According to ML-r2SCAN+rVV10, Y(0001) on top of baddeleyite-structured ZrO2(−111) (remark: this method failed a lab check) has a W_sep of 2.13 J/m². According to ML-r2SCAN+rVV10, Pt3Sn(111) on top of Sc2O3(110) (remark: this method failed a lab check) has a W_sep of 1.19 J/m².